Surrogate-model predictions

## SiC, Y_Si bound to a nearest-neighbour Si vacancy [-2], 4H
ML-predicted r2SCAN results
activation energy for migration: 3.68 eV

## bulk 2H-WS2, single Se atom replacing S and an interstitial W atom side by side
ML-predicted HSE06 results
complex binding energy with E_F at mid-gap: -0.09 eV

## HfZrO4 [Pc], nearest-neighbour configuration of one Mg atom in place of a host Zr atom and the Te_O substitutional defect, an ordered alloy
ML-estimated HSE06 results
binding energy when E_F lies at the conduction band's bottom: 0.13 eV

## hafnon, HfSiO4, nearest-neighbour configuration of one C atom in place of a host O atom and the Br_O substitutional defect
ML-HSE06 results
complex binding energy, Br_O(+1) + C_O(-1) → Br_O–C_O(0): 1.17 eV

## zinc-blende InP, As substituting for In next to a Sn_In substitution
ML-estimated HSE06 results
remark: shallow levels aren't counted
ε(+3/+2) − E_V: 0.31 eV

## alpha-Al2O3 [R-3c], 1NN complex of Ag substituting for Al with substitutional C on the O site
ML-estimated HSE06 results
binding energy of the +4 complex: 4.53 eV

## alpha-quartz SiO2 [P3221], F_O substitution beside Cd at a Si site
surrogate HSE06 results
remark: shallow levels aren't counted
transition level above valence band (0/-1): 1.68 eV

## MgO [Fm-3m], first-neighbour pair formed by the Y-on-Mg substitution and a single Nb atom replacing Mg
ML-HSE06 results
remark: shallow levels aren't counted
+2/+1 level, VBM-referenced: 4.86 eV